the a-SiO2/a-HfO2 heterostructure with a ternary oxide interlayer of 75 cation% C and 25 cation% Eu was studied in ML-r²SCAN (remark: a learned potential made the glass; this method failed a lab check; the HfO2 is largely crystalline), where its threshold shift equals -0.54 V.
Within ML-HSE06, monoclinic ordered Ca2PoTe0.5Se0.5 in Cc is found to have a predicted band gap of 2.4 eV.
Within ML-r2SCAN with hybrid band edges, an a-B0.8La0.2O1.5 gate dielectric on 4H-SiC (remark: a learned potential made the glass; this method failed a lab check) is found to have an electron barrier of 2.6 eV.
melt-quenched amorphous (SiO2)0.693(Nb2O5)0.307 was studied in ML-r2SCAN+rVV10 (remark: a learned potential made the glass), where its formation energy equals -2.9 eV/atom.
The (001) face of tetragonal Cu4NiTe12Pd3 in P4/mmm was studied in ML-r2SCAN+rVV10, where its surface energy equals 0.4 J/m².
Within ML-HSE06 + spin-orbit coupling, the InGaP (In content 43.75%)/InAlP (In content 81.25%) heterojunction, (110) orientation, at the in-plane lattice constant of InP (remark: this method failed a lab check) is found to have a hole barrier from the first layer into the second of 0.2 eV.
melt-quenched amorphous (SnO2)0.434(GeO2)0.296(ZnO)0.212(Al2O3)0.058 was studied in ML-r2SCAN with HSE06's shift (remark: a learned potential made the glass; this method failed a lab check), where its predicted Tauc gap equals 2.8 eV.
Within ML-HSE06, RhNbO4 in P21/c is found to have a predicted band gap of 2.1 eV.
Within ML-r2SCAN+rVV10, monoclinic C9H4Cl6O4 in P21 is found to have a predicted band gap of 3.6 eV.
orthorhombic IrCu2Sr in Cmcm was studied in ML-r²SCAN, where its predicted band gap equals 0.0 eV.
Within ML-r2SCAN+rVV10, melt-quenched amorphous Sb26S74 (remark: a learned potential made the glass) is found to have a Young's modulus of 17 GPa.
Within ML-r2SCAN+U, the (20-1) face of monoclinic FeLi2Cl4 in C2/m (from the bulk band edges) is found to have an ionization potential of 6.3 eV.